Estimated by a model fitted to DFT

* β-Co(111) deposited on LuPd(110): ML-predicted r2SCAN+rVV10 work of separation W_sep 3.12 J m-2
* Ni₃Ge(110) deposited on ruthenium aluminide (110): ML-predicted r2SCAN+rVV10 work of separation W_sep 4.69 J m-2
* niobium phosphide (001) deposited on platinum digermanide (010): ML-predicted r2SCAN+rVV10 work of separation W_sep 3.32 J m-2
* Ti₃O(101̄0) deposited on lithium hexafluorozirconate (101̄0): ML-predicted r2SCAN+rVV10 (remark: this method failed a lab check: work of separation) work of separation W_sep 1.16 J m-2
* Fm-3m Ni(100) on P63/mmc Co(10-10): ML-predicted r2SCAN+rVV10 work of separation W_sep 4.5 J m-2
* molybdenum monocarbide (101̄0) deposited on lanthanum nitride (100): ML-predicted r2SCAN+rVV10 (remark: this method failed a lab check: work of separation) work of separation W_sep 1.73 J m-2
* Mo-terminated molybdenum diboride (0001) with a platinum(001) overlayer: ML-predicted r2SCAN+rVV10 (remark: this method has passed no lab check, and failed one on pairs that react) work of separation W_sep 5.94 J m-2
* tantalum disilicide (0001) with a titanium(0001) overlayer: ML-predicted r2SCAN+rVV10 (remark: this method has passed no lab check, and failed one on pairs that react) work of separation W_sep 4.7 J m-2